{"compound": "Na₂AlF₅ (110)", "space_group": "P4/mmm", "system": "from the bulk band edges", "method": "ML-r²SCAN", "ionization energy [eV]": 8.02}
{"compound": "Ba3CaGe2", "space_group": "Ibam", "system": "(010) surface, from the bulk band edges", "method": "ML-HSE", "ionization energy [eV]": 1.98}
{"compound": "KUS₃ (111)", "space_group": "Cmcm", "system": "from the bulk band edges", "method": "ML-r²SCAN", "ionization energy [eV]": 5.29}
{"compound": "La(SeO3)F", "space_group": "P21/m", "system": "(100) surface, from the bulk band edges", "method": "ML-HSE", "ionization energy [eV]": 7.78}